Within ML-r2SCAN, a TlAcGeS4(10-4) slab (space group P21) is found to have a surface energy γ of 0.30 J m-2.
Within ML-r2SCAN, an OsIr2(110) slab (space group I4/mmm) is found to have a surface energy γ of 3.13 J m-2.
Within ML-r2SCAN, the (211) surface of AuAlWO6 (space group P-1) is found to have a surface energy γ of 0.80 J m-2.
Within ML-r2SCAN, a VRhSb(100) slab (space group F-43m) is found to have a surface energy γ of 1.41 J m-2.
Within ML-r2SCAN+rVV10, a Na3Al2Si2(10-14) slab (space group R-3m) is found to have a surface energy γ of 0.50 J m-2.
Within ML-r2SCAN, an Al16RuSi15O48(111) slab (space group P312) is found to have a surface energy γ of 1.61 J m-2.
Within ML-r2SCAN, a Be5Ge3(10-14) slab (space group R-3m) is found to have a surface energy γ of 0.56 J m-2.
a Ca3GeH2(130) slab (space group Cmcm) was studied in ML-r2SCAN, where its surface energy γ equals 0.72 J m-2.
The (101) surface of ScTa2N (space group P4/nmm) was studied in ML-r2SCAN, where its surface energy γ equals 2.26 J m-2.
Within ML-r2SCAN, the (31-1) surface of Sc3O4(OH) (space group C2) is found to have a surface energy γ of 1.02 J m-2.
Within ML-r2SCAN, a ScZrSn(001) slab (space group P4/nmm) is found to have a surface energy γ of 0.83 J m-2.
Within ML-r2SCAN, a Hf12Cr2O7(021) slab (space group P21/m) is found to have a surface energy γ of 1.86 J m-2.
Within ML-r2SCAN, the (10-10) surface of Zr4TlN2 (space group P63/mmc) is found to have a surface energy γ of 1.62 J m-2.
Within ML-r2SCAN+rVV10, a Ti8ZnAu3C4(010) slab (space group Cmcm) is found to have a surface energy γ of 1.74 J m-2.
Within ML-r2SCAN, a HfTa2Al2(100) slab (space group P4/mbm) is found to have a surface energy γ of 2.46 J m-2.
The (11-20) surface plane of CoP (cobalt monophosphide) (space group P63/mmc) was studied in ML-r2SCAN+rVV10, where its surface energy γ equals 1.90 J m-2.